# Values estimated by a neural network for possibly hypothetical materials (not calculations)

compound & space group & method & remark & predicted band gap [eV] \\
\hline
C$_{14}$H$_{9}$IN$_{4}$O$_{2}$ & No. 4 & ML-HSE06 & - & 2.98 \\
Zn(HF)2(AsF6)2 & P-1 & ML-HSE06 & - & 7.49 \\
LaY2H6Br2O6F & P-4m2 & ML-HSE06 & - & 5.86 \\
SrTeS4 & Pbcn & ML-PBE0 & - & 2.83 \\
barium cadmium uranium sulfide Ba$_{3}$CdU$_{2}$S$_{9}$ & No. 164 & ML-GW (G0W0 from HSE06) & - & 2.27 \\
lanthanum platinum antimonide LaPtSb & No. 216 & ML-HSE06 & - & 0.67 \\
Pr$_{3}$Nd$_{2}$Er$_{5}$Te$_{6}$S$_{9}$ & No. 33 & ML-HSE06 & 4f levels left out & 1.44 \\
CaC$_{4}$H$_{4}$O$_{4}$·H$_{2}$O & No. 31 & ML-HSE06 & - & 6.32 \\
barium indium selenide BaIn$_{4}$Se$_{7}$ & No. 15 & ML-HSE06 & - & 1.96 \\
Ca3Sc5Sb3O15 & P-1 & ML-HSE06 & - & 3.86 \\
calcium vanadium bismuth oxide CaV$_{6}$Bi$_{6}$O$_{24}$ & No. 61 & ML-HSE06 & - & 2.58 \\
PbZn$_{8}$O$_{3}$(SeO$_{3}$)$_{7}$ & No. 1 & ML-HSE06 & - & 3.38 \\
Bi$_{5}$GaSi$_{6}$O$_{21}$ & No. 216 & ML-HSE06 & - & 5.16 \\
Tb3CuSnSe7 & P63 & ML-HSE06 & 4f levels left out & 1.96 \\
rubidium copper iridium telluride RbCuIrTe$_{4}$ & No. 82 & ML-HSE06 & - & 0.00 \\
radium gadolinium uranium oxide Ra$_{2}$GdUO$_{6}$ & No. 225 & ML-HSEsol & - & 3.99 \\
Cs2PaPu2Se6 & C2/m & ML-HSE06 & - & 1.78 \\
AgGePH$_{3}$F$_{3}$ & No. 9 & ML-HSE06 & - & 3.92 \\
Tl16Hg7CrTe16 & Cm & ML-HSE06 & - & 0.40 \\
MnSnF4 & Pmn21 & ML-HSE06 & - & 4.60 \\
C$_{12}$H$_{22}$CoO$_{6}$ & No. 2 & ML-HSE06 & - & 4.13 \\
C10H11ClN3O4P & P-1 & ML-HSE06 & - & 3.65 \\
copper cobalt indium selenide CuCoInSe$_{4}$ & No. 91 & ML-HSE06 & - & 0.00 \\
HgInGaSnP$_{4}$ & No. 82 & ML-HSE06 & - & 1.13 \\